Estimates for ideal, clean interfaces

ML-estimated r2SCAN+rVV10 gives a Ba(110) coating on HfSi2(111) (remark: this method has passed no lab check, and failed one on pairs that react) a work of separation of 1.89 J/m².

ML-estimated r2SCAN+rVV10 gives Im-3m Ta(111) on Fm-3m Co2MnGe(110) a work of separation of 4.41 J/m².

ML-estimated r2SCAN+rVV10 gives the Ti2AlC(0001)/BaCO3(100) interface (remark: this method failed a lab check: work of separation) a work of separation of 1.52 J/m².

ML-estimated r2SCAN+rVV10 predicts that the FeCo(110)/NbPd3(112) interface has a work of separation of 4.19 J/m².

ML-estimated r2SCAN+rVV10 gives Ca(001) on BaO(001) (rock salt structure) (remark: this method failed a lab check: a work of adhesion's change between two substrates) a work of separation of 0.87 J/m².

ML-estimated r2SCAN+rVV10 gives Fd-3m LaNi2(100) on Pca21 ZrO2(100) (remark: this method failed a lab check: work of separation) a work of separation of 1.98 J/m².

ML-estimated r2SCAN+rVV10 gives the cubic CdS(100)/CaZrO3(010) interface a work of separation of 1.18 J/m².

ML-estimated r2SCAN+rVV10 predicts that the LuS(100)/BiGaO3(001) interface (remark: this method failed a lab check: work of separation) has a work of separation of 1.42 J/m².

ML-estimated r2SCAN+rVV10 predicts that Fd-3m TiW(111) [bcc (111)] on R-3m RbLaO2(10-14) (remark: this method failed a lab check: work of separation) has a work of separation of 1.53 J/m².

ML-estimated r2SCAN+rVV10 predicts that the Cu(110)/Te(10-10) interface (remark: this method failed a lab check: work of separation) has a work of separation of 1.79 J/m².

ML-estimated r2SCAN+rVV10 gives the δ-NbN(100)/hexagonal BN(0001) interface (remark: this method failed a lab check: work of separation) a work of separation of 0.42 J/m².

ML-estimated r2SCAN+rVV10 predicts that the cubic TaN(100)/AgGaSe2(101) interface (remark: this method failed a lab check: work of separation) has a work of separation of 1.27 J/m².

ML-estimated r2SCAN+rVV10 gives the LuIr2(110)/Pd4Se(100) interface a work of separation of 3.91 J/m².

ML-estimated r2SCAN+rVV10 gives the MoB(001)/PdSi(111) interface a work of separation of 3.2 J/m².

ML-estimated r2SCAN+rVV10 predicts that a Pt3Sn(111) coating on zinc blende-type SiC(110) (remark: this method failed its lab check) has a work of separation of 3.28 J/m².

ML-estimated r2SCAN+rVV10 gives the BaNiO3(10-10)/NdSe2(100) interface a work of separation of 0.56 J/m².